Machine-learning estimates, not calculations

## MoN(10-11)/V2AlC(0001) stack
estimated r2SCAN+rVV10 results
work of separation W_sep: 4.86 J/m2

## Pm-3m TaIr3(110) on P4/mbm V3B2(100)
estimated r2SCAN+rVV10 results
work of separation W_sep: 5.97 J/m2

## Ag(001) on LaGaO3(100) (orthorhombic perovskite structure)
estimated r2SCAN+rVV10 results
remark: this method failed a lab check: a work of adhesion's change between two substrates
work of separation W_sep: 0.92 J/m2

## TiSi(210)/NbSb2(10-1) stack
estimated r2SCAN+rVV10 results
work of separation W_sep: 1.39 J/m2

## AuSn(10-10)/RuO2(101) stack
estimated r2SCAN+rVV10 results
work of separation W_sep: 1.34 J/m2

## Pd3Sn(110)/PdGa(110) stack
estimated r2SCAN+rVV10 results
work of separation W_sep: 3.47 J/m2

## Ta-terminated TaN(0001) (ε-TaN structure)/Li(110) interface
estimated r2SCAN+rVV10 results
remark: this method has passed no lab check, and failed one on pairs that react
work of separation W_sep: 2.91 J/m2

## Pnma Bi2S3(100) on Fm-3m K2PtCl6(110)
estimated r2SCAN+rVV10 results
work of separation W_sep: 0.16 J/m2

## R-3m MgAl2Se4(0001) on C2/m Gd3BiO3(20-1)
estimated r2SCAN+rVV10 results
work of separation W_sep: 0.67 J/m2

## V2AlC(0001)/AlInN2(010) [wurtzite (10-10)] stack
estimated r2SCAN+rVV10 results
remark: this method failed a lab check: work of separation
work of separation W_sep: 3.3 J/m2

## hexagonal GaN(0001)A/PbTe(100) stack
estimated r2SCAN+rVV10 results
work of separation W_sep: 0.99 J/m2

## P4/mmm CoPt(100) on Pnma YCuS2(100)
estimated r2SCAN+rVV10 results
remark: this method failed a lab check: work of separation
work of separation W_sep: 1.53 J/m2

## AcH2(111)/La4Ti3O12(0001) stack
estimated r2SCAN+rVV10 results
remark: this method failed a lab check: work of separation
work of separation W_sep: 0.79 J/m2

## Nb2C(201)/RbSmO2(0001) stack
estimated r2SCAN+rVV10 results
remark: this method failed a lab check: work of separation
work of separation W_sep: 0.49 J/m2

## Hf2Te(001)/zinc-blende BN(110) stack
estimated r2SCAN+rVV10 results
remark: this method failed a lab check: work of separation
work of separation W_sep: 1.11 J/m2

## MnPS3(001)/Ag2SO4(001) stack
estimated r2SCAN+rVV10 results
work of separation W_sep: 0.42 J/m2

## KDyS2(0001)/Ba2PCl(0001) stack
estimated r2SCAN+rVV10 results
work of separation W_sep: 0.14 J/m2

## Cmcm ZrSi2(001) on Pm-3m Ni3Ge(100)
estimated r2SCAN+rVV10 results
work of separation W_sep: 4.83 J/m2

## CuAl(10-1)/NbRu(111) stack
estimated r2SCAN+rVV10 results
work of separation W_sep: 4.59 J/m2

## ZnTe(111)B/SnSb2Te4(0001) stack
estimated r2SCAN+rVV10 results
work of separation W_sep: 0.28 J/m2

## Y2MoO6(100)/BaSrTi2O6(110) [perovskite (100)] stack
estimated r2SCAN+rVV10 results
work of separation W_sep: 1.51 J/m2

## Ru2Si(001)/hexagonal La(0001) stack
estimated r2SCAN+rVV10 results
work of separation W_sep: 3.49 J/m2

## HfO2(010) [Pbca]/Li3P(0001) stack
estimated r2SCAN+rVV10 results
work of separation W_sep: 1 J/m2

## RbGeI3(110)/cubic CuI(110) stack
estimated r2SCAN+rVV10 results
work of separation W_sep: 0.24 J/m2